| Crystal | Space group | System | Theory | Remark | Result |
|---|---|---|---|---|---|
| C17H13BrO4S | P-1 | - | ML-r2SCAN+rVV10 | - | E_f -0.2 eV/atom |
| amorphous 51.5Ta2O5-24.2BaO-24.2SiO2 (mol%) | - | - | ML-r2SCAN+rVV10 | a learned potential made the glass | E 74 GPa |
| CaCo on amorphous ZrO2 | - | - | ML-DFT-r2SCAN | a learned potential made the glass | unrelaxed work of adhesion 2.8 J/m² |
| Pnma BeAl2O4(101) on Pbca HfO2(011) | - | - | ML-r2SCAN+rVV10 | this method failed a lab check | work of separation W_sep 2.5 J/m² |
| cubic rubidium sulfide (111)/cubic silicon (100) heterointerface, coincidence cell 4 | - | - | ML-r2SCAN+rVV10 with HSE06 band edges | - | E_v(Rb2S) - E_v(Si) -1.3 eV |
| AlGaN2 (000-1)/Sr5Ge3 interface | - | - | ML-r2SCAN with HSE06 band edges | this method failed a lab check | Schottky barrier Φ_n 2.7 eV |
| fcc copper (111) on a cubic boron phosphide (111)A substrate, coincidence cell 3 | - | - | ML-r2SCAN+rVV10 | this method failed a lab check | work of separation W_sep 2.7 J/m² |
| NaRhS2 | R-3m | - | ML-r2SCAN, without spin-orbit coupling, over all directions | - | CBM effective mass 0.5 m_0 |
| Mg7Mn2V3O12 | P-1 | (10-1) surface | ML-r2SCAN+U | - | ionization energy 2.5 eV |
| amorphous K79Si11H10 (1.985 g/cc) | - | - | ML-r2SCAN+rVV10 | a learned potential made the glass | E 18 GPa |
| In0.25Al0.75As/Cd0.125Mg0.875S0.9375Se0.0625 heterostructure, coherently strained to (001)-oriented GaAs | - | - | ML-HSE06 + SOC | this method failed a lab check | E_v(In0.25Al0.75As) - E_v(Cd0.125Mg0.875S0.9375Se0.0625) 2.1 eV |
| BaZn2(AsO4)2 | P21/c | vanadium on the zinc site | ML-r2SCAN with HSE06 band edges | further charges may be stable | (0/−) defect level above the top of the valence band 4.5 eV |
| Ba2BiPdO6 | C2/m | - | ML-r2SCANh | - | static dielectric constant ε_0 19 |
| fcc cobalt (110) on a cubic gallium arsenide (110) substrate | - | - | ML-r2SCAN+rVV10 | this method failed a lab check | work of separation W_sep 2.7 J/m² |
| C24H24N10O2Mn | P-1 | - | ML-DFT-HSE06 | - | predicted band gap 3.3 eV |
| germanium (110)/PdSn interface | - | - | ML-DFT-r2SCAN | - | specific interfacial energy 0.7 J/m² |